Machine-learning estimates:

Ca1 Se3 Sr2 (P-3m1, No. 164) was studied in ML-r2SCAN+rVV10, where its electron effective mass equals 0.4 electron masses. Within ML-hybrid DFT (HSE06), CeO2 (P41212) is found to have a static dielectric constant of 28. an amorphous La0.8Ta0.2O1.7/SiGe gate stack was studied in ML-r2SCAN with hybrid band edges (remark: a learned potential made the glass; this method failed a lab check), where its electron barrier equals 2.3 eV. Cd2 S3 Zn1 (Imm2, No. 44) was studied in ML-DFT (r2SCAN), where its mean lattice thermal conductivity with one isotope of each element at 300 K by the Boltzmann equation in r2SCAN equals 11 W/(m K). CoB3Te2S9 (R-3m) was studied in ML-DFT (r2SCAN), where its predicted band gap equals 0.2 eV. Within ML-hybrid DFT (HSE06), Cu4 Mg2 Ni9 Pd3 Sr6 (P-3m1, No. 164) is found to have a predicted band gap of 0.0 eV. Within ML-r2SCAN+rVV10 with HSE06 band edges, the TiW(100) [bcc (100)]/4H SiC(0001)A interface, coincidence cell 2 (remark: this method failed a lab check) is found to have an electron barrier of 1.5 eV. Within ML-hybrid DFT (HSE06), Br10 Ir1 Tb6 (P-1, No. 2) (remark: 4f levels left out) is found to have a predicted band gap of 0.5 eV. Within ML-DFT (r2SCAN), Cs2CoC2O4S5 (Pna21) is found to have a predicted band gap of 1.6 eV. Within ML-DFT (r2SCAN), NbTi2B6 (P6/mmm) is found to have a plasma energy in r2SCAN of 5.9 eV. Ca2GeO4 (Pbam) was studied in ML-DFT (r2SCAN), where its electronic permittivity by r2SCAN equals 3.7. the O8 Si1 Y4 (1 1 0) surface (Pnma, No. 62) (from the bulk band edges) was studied in ML-hybrid DFT (HSE06), where its ionization energy equals 5.5 eV. B3 Cu3 S14 Ti2 Zr2 (Pmc21, No. 26) (300 K) was studied in ML-r2SCAN+rVV10, where its isotopically pure lattice thermal conductivity equals 2.7 W/(m K). Li/Te site exchange in Ag1 Li1 Te6 (P1, No. 1) (charge: 0) was studied in ML-r2SCAN+rVV10, where its energy to exchange two nearby atoms equals 0.6 eV. Within ML-r2SCAN+rVV10, amorphous tungsten aluminum oxynitride (Al/(W+Al) = 0.04, N/(N+O) = 0.14) (remark: a learned potential made the glass) is found to have a density of 6.0 g/cm³. an amorphous Hf2La2O7/single-layer MoS2 gate stack was studied in ML-r2SCAN with hybrid band edges (remark: a learned potential made the glass; this method failed a lab check), where its electron barrier equals 3.4 eV. Within ML-DFT (r2SCAN), the Al1 Li1 S4 Zn2 (2 1 0) surface (Pmn21, No. 31) is found to have an ionization energy of 6.5 eV. amorphous Zr91Na9 oxynitride with 39% N was studied in ML-r2SCAN+rVV10 (remark: a learned potential made the glass), where its Young's modulus equals 138 GPa. Within ML-r2SCAN+rVV10 with HSE06 band edges, a LuPO4(110)/RbLaO2(10-14) stack is found to have a valence offset (film less substrate) of -2.3 eV. Ca4 Ge1 Sn1 (R-3m, No. 166) was studied in ML-r2SCAN, quasi-harmonic to first order, where its mean linear thermal expansion at 300 K by r2SCAN equals 14 10⁻⁶/K. Zr(0001) on ZrO2(100) (polar orthorhombic hafnia structure) was studied in ML-r2SCAN+rVV10 with HSE06 band edges, where its electron barrier equals 1.1 eV. the Al1 Te4 Ti2 (0 0 1) surface (C2/m, No. 12) was studied in an ML model of the study of adsorption in HSE06 (starting from r2SCAN's structures), where its adsorption energy of F by HSE06 equals -1.4 eV. Within ML-DFT (r2SCAN), Be1 C1 N3 Sc1 (P63/m, No. 176) is found to have an electron effective mass of 1.0 electron masses. the interface of In0.125Al0.625Ga0.25N with AlxGa1−xN (x = 0.125) on Al0.75Ga0.25N(0001) was studied in ML-HSE06 with spin–orbit coupling (remark: this method failed a lab check), where its electron barrier from the first layer into the second equals -0.1 eV. Within ML-r2SCAN+rVV10, the NiSi2(111)/single-layer GeS junction is found to have a unrelaxed work of separation of 1.1 J/m². Within ML-DFT (r2SCAN), Al12 Ba1 O19 (P63mc, No. 186) is found to have an electronic permittivity of 3.1. Within ML-DFT (r2SCAN), La2PdAu6 (P-3m1) is found to have a bulk modulus of 107 GPa. Within ML-r2SCAN+rVV10, amorphous Si0.65Mg0.17La0.09K0.09O1.65 (remark: a learned potential made the glass) is found to have a Young's modulus of 65 GPa. the C impurity in HCP Co at T = 750 K was studied in ML-DFT (r2SCAN), where its free energy of segregation to grain boundaries equals -0.5 eV. Within ML-r2SCAN+rVV10, the dilute limit of V doping in Sb (R-3m, No. 166) is found to have a heat of solution from its element of 1.0 eV. Cl(O) in O6 Pt3 Zn1 (Cmmm, No. 65) was studied in ML-hybrid DFT (HSE06) (remark: further charges may be stable), where its transition level above valence band (+1/0) equals 0.9 eV. Within ML-r2SCAN+rVV10 with HSE06 band edges, Ni(001) on top of layered boron nitride-structured BN(0001) is found to have an electron barrier of 2.8 eV.